Estimated by a model fitted to DFT

According to surrogate r2SCAN+rVV10, a film of cubic YSb(100) on rhombohedral KPrS2(10-14) (remark: this method failed a lab check: work of separation) has a work of interfacial separation of 0.9 J m-2.
At the surrogate r2SCAN+rVV10 level, a film of rock-salt NbN(100) on m-LaVO4(001) (remark: this method failed a lab check: work of separation) shows a work of interfacial separation of 1.6 J m-2.
At the surrogate r2SCAN+rVV10 level, ZrSi2(001) with a V(110) overlayer (remark: this method has passed no lab check, and failed one on pairs that react) shows a work of separation (WoS) of 3.9 J m-2.
At the surrogate r2SCAN+rVV10 level, P63/mmc Ti2GaN(0001) on P6/mmm MgB2(10-11) shows a work of interfacial separation of 4 J m-2.
According to surrogate r2SCAN+rVV10, a film of monoclinic TiO(20-1) on tetragonal PaAs2(001) has a work of interfacial separation of 1.7 J m-2.
At the surrogate r2SCAN+rVV10 level, I41/amd Zr9S2(001) on P43212 Y2Ge2O7(001) (remark: this method failed a lab check: work of separation) shows a work of interfacial separation of 1.7 J m-2.
According to surrogate r2SCAN+rVV10, a film of orthorhombic Mo2C(010) on tetragonal LaCuOS(101) (remark: this method failed a lab check: work of separation) has a work of interfacial separation of 2.2 J m-2.
At the surrogate r2SCAN+rVV10 level, a film of orthorhombic NiGe(101) on trigonal ThCu2P2(0001) (remark: this method failed a lab check: work of separation) shows a work of interfacial separation of 1.9 J m-2.
At the surrogate r2SCAN+rVV10 level, a film of rhombohedral double perovskite Ba2BiSbO6(10-11) on 6H SiC(0001)B shows a work of interfacial separation of 2.4 J m-2.
At the surrogate r2SCAN+rVV10 level, baddeleyite-structured HfO2(001) with a TiAl(101) overlayer (remark: this method failed a lab check: a work of adhesion's change between two substrates) shows a work of separation (WoS) of 2 J m-2.
At the surrogate r2SCAN+rVV10 level, a film of tetragonal Sn(110) on tetragonal CuInSe2(110) (remark: this method failed a lab check: work of separation) shows a work of interfacial separation of 0.7 J m-2.
According to surrogate r2SCAN+rVV10, a film of hexagonal NbSe2(0001) on hexagonal Ba4Ta2O9(0001) (remark: this method failed a lab check: work of separation) has a work of interfacial separation of 0.4 J m-2.
According to surrogate r2SCAN+rVV10, a film of TiAl3-type NbGa3(001) on body-centered cubic Nb(100) has a work of interfacial separation of 3.5 J m-2.
According to surrogate r2SCAN+rVV10, P-3m1 ZrSe2(0001) on Fm-3m PbS(111) has a work of interfacial separation of 0.3 J m-2.
At the surrogate r2SCAN+rVV10 level, R-3m Bi2Te3(0001) on P-3m1 SrZn2As2(0001) shows a work of interfacial separation of 0.5 J m-2.
According to surrogate r2SCAN+rVV10, a film of monoclinic Sr2Ru3O10(10-1) on hexagonal WC(10-10) has a work of interfacial separation of 2.3 J m-2.
According to surrogate r2SCAN+rVV10, a film of cubic CoAl(100) on orthorhombic SrSnO3(010) (remark: this method failed a lab check: work of separation) has a work of interfacial separation of 3.6 J m-2.
At the surrogate r2SCAN+rVV10 level, layered boron nitride-structured BN(0001) with a Re(0001) overlayer (remark: this method failed its lab check) shows a work of separation (WoS) of 0.6 J m-2.
At the surrogate r2SCAN+rVV10 level, a film of tetragonal Mo5Si3(110) on cubic MgAu(110) shows a work of interfacial separation of 2.6 J m-2.
At the surrogate r2SCAN+rVV10 level, P21/c Pt5Se4(001) on I4/mmm NbPd3(001) shows a work of interfacial separation of 2.7 J m-2.
According to surrogate r2SCAN+rVV10, SnO2(101) with a Sb(0001) overlayer (remark: this method failed a lab check: a work of adhesion's change between two substrates) has a work of separation (WoS) of 0.6 J m-2.
At the surrogate r2SCAN+rVV10 level, a film of cubic LuRh2(110) on orthorhombic Ru2Si(010) shows a work of interfacial separation of 4.3 J m-2.
At the surrogate r2SCAN+rVV10 level, Cmcm HfSi2(010) on P42/mnm Ti2N(111) shows a work of interfacial separation of 4.2 J m-2.
At the surrogate r2SCAN+rVV10 level, Ni2Si(101) with a Ba(110) overlayer (remark: this method has passed no lab check, and failed one on pairs that react) shows a work of separation (WoS) of 2.2 J m-2.
At the surrogate r2SCAN+rVV10 level, a film of CsCl-type ErMg(100) on body-centered cubic Li(100) shows a work of interfacial separation of 1.4 J m-2.
At the surrogate r2SCAN+rVV10 level, a film of Cu3Au-type NbIr3(111) on trigonal HfS2(0001) (remark: this method failed a lab check: work of separation) shows a work of interfacial separation of 1.3 J m-2.
According to surrogate r2SCAN+rVV10, a film of hexagonal WC(10-10) on tetragonal PbClF(001) (remark: this method failed a lab check: work of separation) has a work of interfacial separation of 0.3 J m-2.
According to surrogate r2SCAN+rVV10, a film of trigonal Ti2O(01-11) on cubic LuRh2(110) has a work of interfacial separation of 3.7 J m-2.
At the surrogate r2SCAN+rVV10 level, a film of orthorhombic Y3Ge5(011) on FeSi-type PdGa(100) shows a work of interfacial separation of 1.9 J m-2.
At the surrogate r2SCAN+rVV10 level, P63/mmc Ti3Al(0001) on Fddd Ag2SeO4(001) (remark: this method failed a lab check: work of separation) shows a work of interfacial separation of 6.2 J m-2.
At the surrogate r2SCAN+rVV10 level, a film of rhombohedral SrCN2(11-20) on monoclinic LaNbO4(22-1) shows a work of interfacial separation of 0.9 J m-2.
At the surrogate r2SCAN+rVV10 level, K-terminated KMgF3(001) with a Sb(0001) overlayer (remark: this method failed a lab check: a work of adhesion's change between two substrates) shows a work of separation (WoS) of 0.2 J m-2.